{"formula": "Os2NdCe2LaI2", "sg": "Pmc2_1", "xc": "ML-r2SCAN+rVV10", "remark": "4f levels left out", "predicted band gap [eV]": 0.00}
{"formula": "AlGaTeSe", "sg": "P6_3mc", "case": "selenium–aluminum anti-site defect pair, charge: 0", "xc": "ML-r2SCAN+rVV10", "energy to exchange two nearby atoms [eV]": 4.05}
{"formula": "CaLaAgTe3", "sg": "P21/m", "xc": "an ML model of an optimally tuned hybrid with spin-orbit coupling", "predicted band gap [eV]": 1.36}
{"formula": "KN2H6Br", "sg": "C2/c", "xc": "ML-HSE06 hybrid DFT", "predicted band gap [eV]": 5.46}
{"formula": "SrMg(SO4)2", "sg": "R-3", "xc": "ML-r2SCAN meta-GGA", "mean electron mass [electron masses]": 0.51}
{"formula": "HgGa8BeP8Se2", "sg": "C2/c", "xc": "ML-r2SCAN and PBEsol+U", "static permittivity": 13.2}
{"formula": "TiCsPo2", "sg": "C2/c", "xc": "ML-r2SCAN+rVV10", "energy of formation [eV per atom]": -0.84}
{"formula": "Pm-3m YZn(100) on P-43m Cu3TaS4(110)", "xc": "ML-r2SCAN+rVV10", "remark": "this method failed a lab check", "work of separation [J/m²]": 2.25}
{"formula": "SrMnGaF7", "sg": "C2/m", "xc": "ML-r2SCAN+U and HSE06", "static permittivity": 9.9}
{"formula": "amorphous Ga68K32 oxide", "xc": "ML-r2SCAN+rVV10", "remark": "a learned potential made the glass", "Young's modulus [GPa]": 58}
{"formula": "monolayer PtS2 on Ti2CCl2", "xc": "ML-r2SCAN+rVV10 with HSE06 band edges", "remark": "this method failed a lab check", "electron barrier [eV]": 0.49}
{"formula": "(Pa,Pr)O_x-inserted amorphous SiO2/HfO2 (inserted cations: 75% Pa, 25% Pr)", "xc": "ML-r2SCAN meta-GGA", "remark": "a learned potential made the glass; this method failed a lab check; the HfO2 is largely crystalline", "threshold shift [V]": -0.238}
{"formula": "TaFe2Co2Si4", "sg": "P6222", "xc": "ML-r2SCAN meta-GGA", "shear modulus [GPa]": 127}
{"formula": "In3V2Lu3O14", "sg": "R3m", "xc": "ML-r2SCAN meta-GGA", "remark": "without LO-TO splitting", "top optical phonon [cm⁻¹]": 905}
{"formula": "cubic Ba3SnO(110) deposited on monoclinic Cu2SnS3(010)", "xc": "ML-r2SCAN+rVV10", "remark": "this method failed a lab check", "work of separation [J/m²]": 1.55}
{"formula": "MnNiO3", "sg": "R-3", "case": "(02-21) facet, from the bulk band edges", "xc": "ML-r2SCAN+U", "ionization potential [eV]": 7.01}